Surrogate-model predictions

Al on Ge's site next to Na on Ge's site in quartz-type GeO2 was studied in ML-predicted HSE06 (remark: shallow levels aren't counted), where its 0/-1 level, VBM-referenced equals 1.98 eV.
The first-neighbour pair formed by a single Te atom replacing C and P on the Si sublattice in 4H-SiC was studied in ML-predicted HSE06 (remark: shallow levels aren't counted), where its thermodynamic +1/0 level above the valence band equals 3.1 eV.
Within ML-predicted HSE06, the Lu_Hf-Mg_Hf pair in HfO2 (space group Pca21) is found to have a binding energy (positive if they attract) (Lu_Hf(-1) + Mg_Hf(0) → Lu_Hf–Mg_Hf(-1)) of 0.6 eV.
A nearest-neighbor pair of a vacant Zr site and a Sr atom occupying a Zr site in monoclinic ZrO2 was studied in surrogate HSE06 (remark: shallow levels aren't counted), where its 0/-2 charge-state transition energy above the VBM equals 1.56 eV.
Within ML-estimated HSE06, Si on Mo's site next to Ta on Mo's site in 2H-MoS2 (space group P63/mmc) is found to have a binding energy in the neutral charge state of 0.02 eV.
Within ML-estimated HSE06, a lithium atom at an interstitial site beside an oxygen vacancy in wurtzite ZnO is found to have a binding energy at E_F = the conduction band's bottom of 0.1 eV.
Within estimated HSE06, the first-neighbour pair formed by W on the La sublattice and the Mo-on-La substitution in hexagonal La2O3 (remark: shallow levels aren't counted) is found to have a transition level above valence band (0/-1) of 4.32 eV.
Interstitial F atoms [+1] in tetragonal SrTiO3 was studied in estimated HSE06, where its migration barrier equals 2.12 eV.
The Mg_Si-Mo_Hf pair in hafnon (HfSiO4) was studied in ML-predicted HSE06 (remark: shallow levels aren't counted), where its -1/-2 level, VBM-referenced equals 4.08 eV.
The O_S substitutional defect paired with the N_S substitutional defect at nearest-neighbour distance in zinc-blende ZnS was studied in ML-estimated HSE06 (remark: shallow levels aren't counted), where its thermodynamic +1/0 level above the valence band equals 0.17 eV.
The La_Zr-W_Zr pair in HfZrO4 (space group Pc) (an ordered alloy) was studied in ML-HSE06, where its energy gain upon La_Zr(-1) + W_Zr(+1) → La_Zr–W_Zr(0) equals 0.35 eV.
Within estimated HSE06, one Se atom in place of a host O atom immediately neighbouring substitutional Te on the O site in InGaZnO4 (space group P2/m) (an ordered alloy) (remark: shallow levels aren't counted) is found to have a +1/0 ionization level above the VBM of 1.38 eV.
Within estimated HSE06, Ta occupying one W site as a nearest neighbour of one Ta atom in place of a host W atom in 2H-WSe2 is found to have a binding energy (positive if they attract) (Ta_W(-1) + Ta_W(-1) + h⁺ → Ta_W–Ta_W(-1)) of -0.15 eV.
Within ML-predicted HSE06, a nearest-neighbor pair of interstitial oxygen and aluminum replacing a carbon atom in diamond is found to have a binding energy when E_F lies at the conduction band's bottom of 0.01 eV.
A complex of C at a Ga site and Ta on the Ga site in zinc-blende GaAs (space group F-43m) was studied in ML-predicted HSE06, where its binding energy (positive if they attract) (between neutral defects) equals 0.48 eV.
The Cu interstitial and interstitial O on neighbouring sites in low quartz (SiO2) was studied in ML-HSE06 (remark: shallow levels aren't counted), where its -1/-3 level, VBM-referenced equals 7.68 eV.